Machine-learning estimates, not calculations

Task: estimate the surrogate r2SCAN+rVV10 result for a polar orthorhombic zirconia(100)/Ba2ZnBi2(010) stack.
Answer: interface separation energy 0.78 J/m2

Task: estimate the surrogate r2SCAN+rVV10 result for a HfMo2(100)/Nb4AlC3(0001) stack.
Answer: interface separation energy 4.47 J/m2

Task: estimate the surrogate r2SCAN+rVV10 result for a holmium monotelluride (100)/tin dioxide (110) stack (remark: this method failed a lab check: work of separation).
Answer: interface separation energy 1.86 J/m2

Q: What does surrogate r2SCAN+rVV10 give for P-4m2 HgCdTe2(112) [zincblende (110)] on Cmcm Ta3N5(001)?
A: The interface separation energy is 0.54 J/m2.

Task: estimate the surrogate r2SCAN+rVV10 result for Fm-3m Co(100) on R-3m SnSb2Te4(0001) (remark: this method failed a lab check: work of separation).
Answer: interface separation energy 1.91 J/m2

Task: estimate the surrogate r2SCAN+rVV10 result for Fd-3m LaRu2(100) on P4/nmm HfSiS(001).
Answer: interface separation energy 1.77 J/m2

Task: estimate the surrogate r2SCAN+rVV10 result for a zirconium nitride (100)/Y6WO12(11-20) stack (remark: this method failed a lab check: work of separation).
Answer: interface separation energy 1.31 J/m2

Task: estimate the surrogate r2SCAN+rVV10 result for a cubic cadmium selenide (110)/thorium diselenide (101) stack.
Answer: interface separation energy 0.59 J/m2

Q: What does surrogate r2SCAN+rVV10 give for I4/mmm Gd2BiO2(001) on I-42d CuInTe2(110) (remark: this method failed a lab check: work of separation)?
A: The interface separation energy is 1.79 J/m2.

Q: What does surrogate r2SCAN+rVV10 give for B-terminated scandium diboride (11−21) covered by vanadium(110) (remark: this method has passed no lab check, and failed one on pairs that react)?
A: The work of interfacial separation per unit area is 5.3 J/m2.

Q: What does surrogate r2SCAN+rVV10 give for a body-centered cubic tungsten(100)/zirconium monosilicide (010) stack?
A: The interface separation energy is 4.69 J/m2.

Q: What does surrogate r2SCAN+rVV10 give for a molybdenum diboride (10-11)/scandium trialuminide (100) stack?
A: The interface separation energy is 3.64 J/m2.

Task: estimate the surrogate r2SCAN+rVV10 result for P-6m2 WC(11-20) on Fm-3m LuS(100).
Answer: interface separation energy 2.44 J/m2

Q: What does surrogate r2SCAN+rVV10 give for P-62m TaN(10-11) on P6/mmm TiB2(10-12)?
A: The interface separation energy is 3.37 J/m2.

Task: estimate the surrogate r2SCAN+rVV10 result for a rhodium(110)/aluminum tantalate (010) stack (remark: this method failed a lab check: work of separation).
Answer: interface separation energy 1.45 J/m2

Q: What does surrogate r2SCAN+rVV10 give for P6/mmm HfB2(10-11) on Pm-3n Cr3Si(111)?
A: The interface separation energy is 4.32 J/m2.

Task: estimate the surrogate r2SCAN+rVV10 result for an YPd3(100)/zirconium silicate (110) stack (remark: this method failed a lab check: work of separation).
Answer: interface separation energy 1.35 J/m2

Q: What does surrogate r2SCAN+rVV10 give for Fm-3m Au(100) on Pm-3m FeCo(110)?
A: The interface separation energy is 3.38 J/m2.

Q: What does surrogate r2SCAN+rVV10 give for a Hf3AlN(021)/tetragonal germanium dioxide (101) stack (remark: this method failed a lab check: work of separation)?
A: The interface separation energy is 4.39 J/m2.

Q: What does surrogate r2SCAN+rVV10 give for a lanthanum oxyfluoride (101)/sodium sulfide (111) stack?
A: The interface separation energy is 0.41 J/m2.

Q: What does surrogate r2SCAN+rVV10 give for a chromium aluminum carbide (10-10)/actinium dihydride (110) stack?
A: The interface separation energy is 1.35 J/m2.

Task: estimate the surrogate r2SCAN+rVV10 result for a NbIr3(100)/SrAgP(10-14) stack (remark: this method failed a lab check: work of separation).
Answer: interface separation energy 2.82 J/m2

Q: What does surrogate r2SCAN+rVV10 give for a Pd3Te2(021)/indium(101) stack?
A: The interface separation energy is 1.84 J/m2.

Task: estimate the surrogate r2SCAN+rVV10 result for a niobium gallium carbide (0001)/scandium trialuminide (111) stack.
Answer: interface separation energy 3.71 J/m2

Q: What does surrogate r2SCAN+rVV10 give for a zirconium nitride (100)/Zr3Te(100) stack?
A: The interface separation energy is 2.16 J/m2.

Task: estimate the surrogate r2SCAN+rVV10 result for Aea2 Si2CN4(100) on R-3c RhF3(10-14).
Answer: interface separation energy 2.18 J/m2

Task: estimate the surrogate r2SCAN+rVV10 result for Fm-3m Ac(111) on Cmcm Fe3Al2Si4(010).
Answer: interface separation energy 2.59 J/m2

Q: What does surrogate r2SCAN+rVV10 give for an yttrium diboride (11-20)/calcium zirconate (100) stack (remark: this method failed a lab check: work of separation)?
A: The interface separation energy is 2.26 J/m2.

Q: What does surrogate r2SCAN+rVV10 give for a titanium diantimonide (112)/SiC2N4(111) stack (remark: this method failed a lab check: work of separation)?
A: The interface separation energy is 1.15 J/m2.

Task: estimate the surrogate r2SCAN+rVV10 result for C2/m CoGe(100) on P63/mmc V2GaC(0001).
Answer: interface separation energy 4.55 J/m2

Task: estimate the surrogate r2SCAN+rVV10 result for P63/m Ti3Se4(10-10) on Pm-3m ThTe(111).
Answer: interface separation energy 1.99 J/m2

Q: What does surrogate r2SCAN+rVV10 give for a ruthenium diarsenide (101)/lead selenide (100) stack?
A: The interface separation energy is 1.13 J/m2.